Estimates for ideal, clean interfaces

ML-estimated r2SCAN+rVV10 gives Fe(110) (Im-3m) on top of CdSe(0001)A (P6$_{3}$mc) (remark: this method failed a lab check: work of separation) an ideal work of separation of 1.6 J/m^2.

ML-estimated r2SCAN+rVV10 gives TaN(11-20) (P-6m2) on top of BaNb$_{7}$O$_{9}$(001) (P4/mmm) an ideal work of separation of 1.9 J/m^2.